These calculated values have been blurred a little, so none is exact

{"compound": "α-quartz SiO2", "system": "Mg on Si's site next to interstitial F", "method": "approximate HSE06", "remark": "Mg_Si–F_i(+2) can rearrange into a lower defect; the host may rearrange around Mg_Si–F_i(+2); Mg_Si–F_i(+1) can rearrange into a lower defect; the host may rearrange around Mg_Si–F_i(+1); Mg_Si–F_i can rearrange into a lower defect", "transition level for +2/+1 relative to the VBM [eV]": 0.37}
{"compound": "monoclinic HfO2", "space_group": "P21/c", "system": "N occupying one O site with Li at an interstitial site as its nearest neighbour", "method": "approximate HSE06", "thermodynamic +2/0 level above the valence band [eV]": 1.32}
{"compound": "diamond cubic Si", "system": "substitutional Sb on the Si site paired with a single H interstitial at nearest-neighbour distance", "method": "approximate HSE06", "E_C − ε(+2/0) [eV]": 1.79}
{"compound": "hexagonal La2O3", "space_group": "P-3m1", "system": "N occupying one O site and a single O vacancy side by side", "method": "approximate HSE06", "remark": "N_O–v_O(+7) has rearranged away from the named sites; N_O–v_O(+7) may not be converged; N_O–v_O(+6) has rearranged away from the named sites; N_O–v_O(+6) may not be converged; a level of N_O–v_O may be missing", "transition level above valence band (+7/+6) [eV]": 0.76}
{"compound": "InGaZnO4", "space_group": "P2/m", "system": "nearest-neighbour configuration of the In monovacancy and the Sn-on-Ga substitution, an ordered alloy", "method": "approximate HSE06", "remark": "Sn_Ga–v_In(-1) can rearrange into a lower defect; Sn_Ga–v_In(-2) can rearrange into a lower defect; Sn_Ga–v_In can rearrange into a lower defect", "thermodynamic charge transition level (-1/-2) from the valence band [eV]": 1.18}
{"compound": "wurtzite AlN", "system": "Be_Al-Ti_Al pair", "method": "approximate HSE06", "pair binding energy (Be_Al(-1) + Ti_Al(0) → Be_Al–Ti_Al(-1)) [eV]": 0.14}
{"compound": "monoclinic ZrO2", "system": "one F atom in an interstitial position as a nearest neighbour of Ti occupying one Zr site", "method": "approximate HSE06", "remark": "Ti_Zr–F_i(+1) can rearrange into a lower defect; Ti_Zr–F_i(+1) is lower with its parts further apart; the host may rearrange around Ti_Zr–F_i(+1); a lower state of Ti_Zr–F_i(+1) may be missing; Ti_Zr–F_i can rearrange into a lower defect; F_i(+1) can rearrange into a lower defect; F_i can rearrange into a lower defect", "binding energy of the complex formed via Ti_Zr(0) + F_i(+1) → Ti_Zr–F_i(+1) [eV]": 0.73}
{"compound": "zinc-blende GaAs", "system": "complex of N in place of one As atom and a S atom occupying an As site", "method": "approximate HSE06", "Fermi-level-dependent binding energy at the valence band's top [eV]": 0.05}
{"compound": "3C-GaP", "system": "Mg on Ga's site next to Mg on Ga's site", "method": "approximate HSE06", "pair binding energy for a Fermi level at the conduction band's bottom [eV]": -0.68}
{"compound": "SiGe, ordered as zinc blende (the real alloy is random)", "system": "complex of carbon in place of one silicon atom and phosphorus substituting for germanium", "method": "approximate HSE06", "remark": "C_Si–P_Ge(-1) can rearrange into a lower defect; C_Si(0) can rearrange into a lower defect", "association energy for C_Si(0) + P_Ge(+1) + 2 e⁻ → C_Si–P_Ge(-1) [eV]": 0.07}
{"compound": "4H-SiC", "system": "P on C's site next to a vacancy of Si", "method": "approximate HSE06", "remark": "P_C–v_Si(-1) can rearrange into a lower defect; P_C–v_Si can rearrange into a lower defect; v_Si can rearrange into a lower defect", "binding energy of the -1 complex [eV]": 3.84}
{"compound": "Hf0.5Zr0.5O2 in hafnia's polar orthorhombic form, with Hf and Zr in alternate (001) planes", "system": "Hf monovacancy immediately neighbouring W on the Hf sublattice", "method": "approximate HSE06", "remark": "W_Hf–v_Hf can rearrange into a lower defect; v_Hf can rearrange into a lower defect; a level of W_Hf–v_Hf may be missing", "binding energy (positive if they attract) (Fermi level at mid-gap) [eV]": 1.51}